{"formula": "B2O3", "sg": "P4_2/m", "xc": "ML-r2SCAN", "magnetic moment per atom [μ_B/atom]": 0.000}